Nb8CrGa12Ni3 (Ama2); ML-r2SCAN meta-GGA; C13 93 GPa
lanthanum copper silicide (La3CuSi2) (Pnma, No. 62); ML-r2SCAN meta-GGA; imaginary part of the interband dielectric function at 5 eV 7.85
HfTiIr2Pd2Pt2 (P-1, No. 2); ML-r2SCAN meta-GGA; predicted band gap with SOC 0.00 eV
cubic ZrO2(110)/hexagonal CdSe(10-10) heterointerface; ML-r2SCAN+rVV10 with HSE06 band edges; conduction-band offset (film minus the substrate) 1.76 eV
In0.0625Al0.25Ga0.6875As0.125P0.875/AlP0.125As0.875 heterojunction on a (001) GaAs substrate; ML-HSE06 + spin-orbit coupling; predicted Eg(first layer) 1.80 eV
intermetallic Ni8Pt (I4/mmm, No. 139); ML-r2SCAN meta-GGA; d(log moment)/d(log volume) 0.85
cobalt magnesium titanium oxide (CoMg2TiO6) (R3, No. 146); ML-r2SCAN+U and HSE06; largest squared electromechanical coupling factor for thickness-shear vibration 6.3 %
CaTiSb(AsO4)3 (P63/m); ML-r2SCAN meta-GGA; incompressibility K 45 GPa
CaPdS2 (Cmcm); ML-r2SCAN+rVV10 shifted to the HSE06 gap; energy at which direct absorption first reaches 10 per micrometre 2.33 eV
Ti6SiSb2 (P-62m, No. 189); ML-r2SCAN meta-GGA; real dielectric function ε1(633 nm) -3.8
zirconium vanadium carbide (Zr7V2C9) (P-31m, No. 162); ML-r2SCAN meta-GGA (remark: probably metallic, and in good metals electrons carry most of the heat); κL,min 2.01 W/m-K
RbGa3(SeO3)2F6 (P6_3mc, No. 186); ML-r2SCAN meta-GGA; maximum phonon gap width Δω_max 118 cm^-1